At the ML-HSE06, on the structure from r²SCAN level, monoclinic Ho4YGd3O12 (C2, monoclinic) shows a high-frequency dielectric constant (HSE06) of 3.7.
At the ML-r²SCANh level, ZnAl2S4 (Cmc21) shows an optical dielectric constant of 4.8.